Approximate values from a learned model for possibly hypothetical materials:

With ML-r2SCAN, we obtain for a-ZrO₂-La₂O₃-BaO (molar ratio 62.3:19.8:18) (remark: a learned potential made the glass) a static relative permittivity of 22.0.